Surrogate-model predictions

Formula & Space group & Case & Theory & Remark & 0/-1 thermodynamic level (from VBM) [eV] \\
\hline
HfO2 & Pca21 & first-neighbour pair formed by Y occupying one Hf site and substitutional W on the Hf site & estimated HSE06 & shallow levels aren't counted & 3.68 \\